Calculated results with some random noise added

crystal & symmetry & case & functional & result \\
\hline
Si2N2O & Cmc21 & O on N's site next to O on N's site & approximate hybrid DFT (HSE06) & binding energy (positive if they attract) (O_N(-1) + O_N(-1) → O_N–O_N(-2)) 0.45 eV \\
wurtzite ZnO & - & V_O-Al_Zn complex & approximate hybrid DFT (HSE06) & binding energy (positive if they attract) (between neutral defects) -0.96 eV \\